A fitted model's guesses for materials that may not exist (not calculations):

| compound | space group | system | method | remark | result |
|---|---|---|---|---|---|
| LiCu7Ag7Pd8Au | #11 | - | ML-r2SCAN | - | intraband plasma frequency 5.31 eV |
| Co21Ga2Sc6 | #225 | Co diffusion via vacancies, path: the easiest | ML-r²SCAN on a learned potential's paths | - | migration energy 1.01 eV |
| NbRh on AlGaN2(000-1) | - | - | ML-r²SCAN with HSE06 band edges | this method failed a lab check | ΦBn 1.55 eV |
| CaxPb1−xHfO3 (x = 0.5)/CaZrO3 heterojunction on a (001) AgTaO3 substrate | - | - | an ML model of a dielectric-dependent hybrid with spin–orbit coupling | this method failed a lab check | valence band offset ΔEv (positive if lower in CaZrO3) 1.52 eV |
| Li3NpSc2Ta9O30 | #63 | - | ML-r2SCAN | - | CBM effective mass 8.0 m₀ |
| Ag(111) on MgTiO3(0001) (ilmenite structure) | - | - | ML-r²SCAN+rVV10 | this method failed a lab check | interface separation energy 0.73 J m-2 |
| MnCo2Ga3 | #123 | (110) surface | ML-r2SCAN | - | E_surf 1.40 J m-2 |
| Sm3FeAlS7 | #173 | (11-20) surface | ML-r2SCAN | - | E_surf 0.78 J m-2 |
| Ca2MnAl3 | #212 | - | ML-r2SCAN | - | formation energy per atom -0.30 eV/atom |
| Y3Ge5 on AlGaAs2(110) | - | - | ML-r2SCAN | - | energy per unit interface area -0.08 J m-2 |
| Im-3m Ta(110)/Fm-3m PbS(100) interface | - | - | ML-r²SCAN+rVV10 with HSE06 band edges | this method failed a lab check | ΦBn 0.09 eV |
| NaTbS2 | #227 | (111) surface | ML-r²SCAN+rVV10 | - | E_surf 0.88 J m-2 |
| crystalline NbW on amorphous HfO2 | - | - | ML-r2SCAN | a learned potential made the glass | unrelaxed Wad 3.01 J m-2 |
| Sr3Ca5Sn2H10O20 | #12 | - | ML-r2SCAN | - | CBM effective mass 0.53 m₀ |
| AlxGa1−xAs (x = 0.8125)/Ge heterojunction on a (001) Si0.5Ge0.5 substrate | - | - | ML-HSE06 with spin–orbit coupling | this method failed a lab check | valence band offset ΔEv (positive if lower in Ge) -1.11 eV |
| Zr(0001)/LaInO3(100) (orthorhombic perovskite type) stack | - | - | ML-r²SCAN+rVV10 with HSE06 band edges | - | ΦBn 0.60 eV |
| LaYIrGa | #38 | - | ML-r2SCAN | - | intraband plasma frequency 3.25 eV |
| KYbSiS4 | #4 | Si-on-S antisite defect | ML-r²SCAN with HSE06 band edges | further charges may be stable | transition level ε(+/0) measured from the VBM 1.21 eV |
| Ni3Sn | #221 | (210) surface | an ML model of the study of adsorption in HSE06+D4 (starting from r²SCAN's structures) | - | HSE06+D4 adsorption energy of oxygen 0.23 eV |
| Ir(111)/ZnWO4(010) (wolframite type) stack | - | - | ML-r²SCAN+rVV10 with HSE06 band edges | - | ΦBn 0.87 eV |
| YTh4 | #127 | - | ML-r2SCAN | - | room-temperature resistivity 41.5 μΩ cm |
| Si2TeSe | #166 | - | ML-r²SCAN+D4 | - | formation energy per atom 0.15 eV/atom |
| Dy2(SO4)(TeO3)2 | #15 | - | ML-r2SCAN | - | modulus of rigidity 34.1 GPa |
| BaSrGeRh | #5 | - | ML-r2SCAN | - | intraband plasma frequency 2.30 eV |